Values estimated by a neural network

We ran ML-DFT-r2SCAN on the dilute limit of Nb doping in body-centered tetragonal In and found that its heat of solution from its element is 1.2 eV.

When niobium (110) on lithium fluoride (001) (rock salt structure) is calculated with ML-r2SCAN+rVV10 (remark: this method failed a lab check), the work of separation is 0.3 J/m².